According to ML-HSE06, Ge₃O₂F₆ (C2/c, #15) has an estimated bandgap of 5.27 eV.

At the ML-r2SCAN+rVV10 level, a-Te₀.₆₄W₀.₃₆ (remark: a learned potential made the glass) shows an E_form of -0.01 eV per atom.

According to ML-r2SCAN, Ba₂FeCu₃Ge₄ (Pbam, #55) has a plasma energy of 2.40 eV.

At the ML model of a dielectric-dependent hybrid+SOC level, a BaTiO₃/PbHfO₃ heterostructure, coherently strained to (001)-oriented PrScO₃ (remark: this method failed a lab check) shows a valence-band edge of the first layer above that of the second layer of -0.50 eV.

According to ML-r2SCAN, ZnSnF₄ (C2, #5) (remark: without LO-TO splitting) has a highest optical phonon frequency at Γ of 492 1/cm.

According to ML-r2SCAN, CoAs on O-terminated diamond(001) has a γ_int of -0.79 J m⁻².

According to ML-RPBE, the (0001) surface of Ga2Sc (P63/mmc) has a workfunction of 3.32 eV.

At the ML-r2SCAN level, RaGe4(AsO4)6 (R-3) (at 300 K) shows a lattice thermal conductivity without isotope scattering of 2.93 W/m-K.